Estimates, from a fitted model

For each compound: ML-estimated Debye temperature [kelvin]; ML-estimated enthalpy of formation ΔH_f [eV/atom]; ML-estimated modulus of rigidity [GPa]; ML-estimated thermal conductivity [W/(m K)]
FeTeH7C2ClO5 = 270 -0.9 11.1 1.5
Ti<sub>3</sub>Al<sub>0.38</sub>Ga<sub>0.62</sub> = 450 -0.31 58 6.9
Fe<sub>0.9</sub>Co<sub>0.1</sub> = 440 -0.02 77 61
Pb3Cr2(SiO4)3 = 430 -2.4 58 2.4
GdRe2SiN = 310 -0.74 95 9
Au<sub>0.53</sub>Pd<sub>0.47</sub>Te<sub>2</sub> = 180 -0.17 23.0 1.5
LuB2Os = 430 -0.68 141 10
Ti<sub>2.3</sub>Ni<sub>2</sub>Sn<sub>0.7</sub> = 370 -0.47 65 6.1